Surrogate-model predictions

We ran ML-r2SCAN+rVV10 on Im-3m Li(100) on P3121 GaAsO4(01-12) (remark: this method failed a lab check: work of separation) and found that its work of separation per unit area is 2.76 J/m2.

When Fm-3m KCl(100) on Fm-3m SrO(100) is calculated with ML-r2SCAN+rVV10, the work of separation per unit area is 0.32 J/m2.

We ran ML-r2SCAN+rVV10 on Pmmn Cu3Al(100) on P-421m BaTe3(100) (remark: this method failed a lab check: work of separation) and found that its work of separation per unit area is 1.53 J/m2.

We ran ML-r2SCAN+rVV10 on the PdGe(101) (Pnma)/AgI(110) (F4̄3m) interface (remark: this method failed a lab check: work of separation) and found that its work of separation per unit area is 0.88 J/m2.

We ran ML-r2SCAN+rVV10 on the PtTe₂(0001) (P3̄m1)/Bi₄O₇(010) (P1̄) interface (remark: this method failed a lab check: work of separation) and found that its work of separation per unit area is 0.28 J/m2.

When the Ti₃SiC₂(0001) (P6₃/mmc)/IrO₂(110) (P4₂/mnm) interface is calculated with ML-r2SCAN+rVV10, the work of separation per unit area is 5.73 J/m2.

We ran ML-r2SCAN+rVV10 on the Gd₂BiO₂(101) (I4/mmm)/La₃TaO₇(110) (Cmcm) interface (remark: this method failed a lab check: work of separation) and found that its work of separation per unit area is 1.51 J/m2.

When the CaS(100) (Fm3̄m)/Ba₄As₂O(001) (I4/mmm) interface is calculated with ML-r2SCAN+rVV10, the work of separation per unit area is 0.49 J/m2.

When Sr-terminated SrZrO₃(101) (orthorhombic perovskite type) covered by NiAl(110) is calculated with ML-r2SCAN+rVV10 (remark: this method failed a lab check: a work of adhesion's change between two substrates), the interface separation energy is 1.44 J/m2.

We ran ML-r2SCAN+rVV10 on I4/m Ba2CaWO6(112) on R-3m KErS2(10-14) and found that its work of separation per unit area is 0.81 J/m2.

When the HfN(100) (Fm3̄m)/BaAg₂(011) (Imma) interface is calculated with ML-r2SCAN+rVV10, the work of separation per unit area is 1.23 J/m2.

We ran ML-r2SCAN+rVV10 on the Ho(0001) (P6₃/mmc)/BeSe(111)A (F4̄3m) interface (remark: this method failed a lab check: work of separation) and found that its work of separation per unit area is 2.03 J/m2.

When the HfGe₂(010) (Cmcm)/LiPd(101̄0) (P6̄m2) interface is calculated with ML-r2SCAN+rVV10, the work of separation per unit area is 2.91 J/m2.

When P4/nmm SrHBr(001) on I-42d AgGaSe2(101) is calculated with ML-r2SCAN+rVV10, the work of separation per unit area is 0.2 J/m2.

When the NiSb(101̄1) (P6₃/mmc)/V(111) (Im3̄m) interface is calculated with ML-r2SCAN+rVV10, the work of separation per unit area is 4.14 J/m2.

When the HfC(100) (Fm3̄m)/InGaAs₂(112) (P4̄m2) [zincblende (110)] interface is calculated with ML-r2SCAN+rVV10 (remark: this method failed a lab check: work of separation), the work of separation per unit area is 1.05 J/m2.